Estimated by a model fitted to DFT

Compound	Space group	System	Theory	Energy barrier for diffusion (excluding formation) [eV]
Sc2O3	Ia-3	migration of interstitial hafnium, bixbyite, charge +4	ML-predicted HSE06	2.37